Rough figures, taken from calculations and perturbed at random

{"compound": "Hf0.5Zr0.5O2 in hafnia's polar orthorhombic form, with Hf and Zr in alternate (001) planes", "system": "substitutional La on the Zr site paired with an empty O lattice site at nearest-neighbour distance", "method": "approximate HSE06", "binding energy (positive if they attract) (between neutral defects) [eV]": 4.28}
{"compound": "diamond cubic Si", "system": "Te on Si's site next to interstitial C", "method": "approximate HSE06", "remark": "the host may rearrange around Te_Si–C_i(+1); the host may rearrange around Te_Si–C_i(0)", "+1/0 charge-state transition energy above the VBM [eV]": 0.59}